Machine-learning estimates, not calculations

[estimated HSE06] ordered Hf₀.₅Zr₀.₅O₂ in Pc, B–B defect pair (B_Hf–B_Hf), alloy with ordered site occupancy: binding energy ((B_Hf-B_Hf)⁰ from B_Hf⁰ + B_Hf⁰, positive if bound) = 1.35 eV
[surrogate HSE06] β-Ga₂O₃ in C2/m, I–Ti defect pair (I_O–Ti_Ga): binding energy (Fermi level at the host's own trapped hole's level, positive if bound) = -0.85 eV
[surrogate HSE06] zinc-blende SiGe in F-43m, As on Si's site next to interstitial Cu, an ordered alloy (remark: shallow levels aren't counted): (2+/0) level relative to the valence band maximum = 0.59 eV
[ML-HSE06] zinc blende InP, O–Fe defect pair (O_P–Feᵢ): binding energy ((O_P-Feᵢ)⁺ from O_P⁺ + Feᵢ⁰, positive if bound) = 0.43 eV
[ML-estimated HSE06] wurtzite GaN in P63mc, Nb on Ga's site next to interstitial Fe: binding energy (neutral defects, positive if bound) = 0.65 eV
[ML-estimated r2SCAN] diamond-cubic Si, Zrᵢ migration, 1+ charge state: migration barrier = 2.37 eV
[surrogate HSE06] 4H-SiC in P63mc, Cl on C's site next to Ti on Si's site: binding energy ((Cl_C-Ti_Si)³⁺ from Cl_C³⁺ + Ti_Si⁰, positive if bound) = 0.95 eV
[surrogate HSE06] alpha-quartz O₂Si, Sb–Zn defect pair (Sb_Si–Zn_Si) (remark: shallow levels aren't counted): (+/0) level relative to the valence band maximum = 1.02 eV
[estimated HSE06] m-HfO₂, Br–vacancy defect pair (Br_O–V_Hf) (remark: shallow levels aren't counted): (+/-) level relative to the valence band maximum = 1.74 eV
[ML-predicted HSE06] diamond (C), N–O defect pair (N_C–O_C) (remark: shallow levels aren't counted): (+/0) level relative to the valence band maximum = 2.21 eV
[ML-predicted r2SCAN] rutile GeO₂, V_Ge-mediated Ga_Ge diffusion, 5- charge state: migration barrier = 2.55 eV
[surrogate HSE06] wurtzite AlN in P63mc, Ba on Al's site next to Zr on Al's site: binding energy ((Ba_Al-Zr_Al)⁰ from Ba_Al⁻ + Zr_Al⁺, positive if bound) = 0.73 eV
[ML-predicted r2SCAN] cuprite Cu₂O, Alᵢ migration, 1+ charge state: migration barrier = 0.73 eV
[ML-r2SCAN] Al2O3 in C2/m, W migration by the interstitial mechanism, θ-phase, charge 0: migration barrier = 0.82 eV
[surrogate HSE06] bixbyite In₂O₃, Ga–La defect pair (Ga_In–La_In): binding energy ((Ga_In-La_In)⁺ from Ga_In⁰ + La_In⁺, positive if bound) = 0.41 eV
[ML-estimated HSE06] B4 OZn, vacancy–Li defect pair (V_Zn–Liᵢ): binding energy (neutral defects, positive if bound) = 3.62 eV
[ML-estimated HSE06] bromellite (BeO), vacancy–Cu defect pair (V_O–Cuᵢ): binding energy ((V_O-Cuᵢ)⁺ from V_O⁰ + Cuᵢ⁺, positive if bound) = 2.3 eV
[ML-predicted HSE06] CaF2 in Fm-3m, N on F's site next to Si on Ca's site: binding energy ((N_F-Si_Ca)⁴⁻ from N_F²⁻ + Si_Ca²⁻, positive if bound) = -0.06 eV
[surrogate HSE06] zinc-blende GaAs in F-43m, Ag on Ga's site next to Hf on Ga's site: binding energy (Fermi energy at the conduction band edge, positive if bound) = 0.62 eV
[ML-HSE06] zinc blende SeZn in F-43m, C–vacancy defect pair (C_Se–V_Zn) (remark: shallow levels aren't counted): (2-/3-) level relative to the valence band maximum = 1.87 eV
[surrogate HSE06] hexagonal BN, As–Be defect pair (As_N–Be_B): binding energy ((As_N-Be_B)⁰ from As_N⁺ + Be_B⁻, positive if bound) = 1.8 eV
[ML-estimated HSE06] antiferrodistortive O₃SrTi, Fe–Nb defect pair (Fe_Ti–Nb_Ti): binding energy (neutral defects, positive if bound) = 2.55 eV
[ML-estimated HSE06] O₄SiZr in I4₁/amd, Li–Lu defect pair (Li_Si–Lu_Si): binding energy ((Li_Si-Lu_Si)⁺ from Li_Si⁺ + Lu_Si⁰, positive if bound) = 1.4 eV
[ML-estimated r2SCAN] SnO in P4/nmm, Y migration by the interstitial mechanism, tetragonal, charge +3: migration barrier = 0.98 eV